Rough figures, taken from calculations and perturbed at random

Compound  Space group  Case  Theory  Result
elemental silicon (Si)  -  Te_Si–Te_Si pair  approximate hybrid DFT (HSE06)  E_bind for neutral pair from neutral constituents (positive = bound) 1.38 eV
monoclinic ordered Hf₀.₅Zr₀.₅O₂  Pc  Ta_Hf, atomically ordered alloy  approximate hybrid DFT (HSE06)  (+1/0) charge transition level above the VBM 4.99 eV